Predictions of a model fitted to DFT for known or invented materials.

ML-r2SCAN+rVV10 gives hexagonal tantalum diboride (101̄1) deposited on cubic lutetium oxide (100) a shortest distance across of 1.62 Å.
ML-r2SCAN+U gives Mo₂FeRbO₈ in P3̄m1, #164 a Debye temperature of the mean phonon frequency of 688 K.